Approximate values from a learned model for possibly hypothetical materials (not first-principles results).

Formula, Symmetry, Case, Method, Remark, Result
SiSeS, Cmmm, P on Si's site, ML-r²SCAN+rVV10 with HSE06 band edges, further charges may be stable, ε(0/1-) − E_v 1.86 eV
largely disordered LaRe on amorphous Al2O3, -, -, ML-r²SCAN, a learned potential made the glass, unrelaxed work of separation 3.49 J m-2
Ag2InAlTe4, Pmn21, (110) slab, ML-r²SCAN, -, surface energy 0.19 J m-2
pyrite-type zinc disulfide, -, "(210) slab, from the bulk band edges", ML-HSE, -, ionization potential 5.84 eV
Ba2CaTi4B2O14, P21/m, -, ML-r²SCAN, -, high-frequency dielectric constant 4.42
amorphous P0.8Be0.2O2.2/GaN, -, -, ML-r²SCAN with hybrid band edges, a learned potential made the glass; this method failed a lab check, conduction band offset ΔE_c (positive if lower in GaN) 4.83 eV
PbTe(100) [Fm-3m]/SrN6(011) [Fddd] interface, -, -, ML-r²SCAN+rVV10, this method failed a lab check, ideal work of separation 0.30 J m-2
WRh3 on an InP(110) substrate, -, -, ML-r²SCAN with HSE06 band edges, this method failed a lab check, electron injection barrier 0.39 eV
ZrNbSi2, P4/mbm, (001) surface, ML-r²SCAN, -, surface energy 1.91 J m-2
HfPt3 on AlN(0001), -, -, ML-r²SCAN, -, interfacial energy σ 2.15 J m-2
K4CoAsO6, P-1, -, ML-r²SCAN+U, -, CBM effective mass 28 mₑ
Sr2Al7Sn, P-4m2, -, ML-r²SCAN, -, modulus of rigidity 28.1 GPa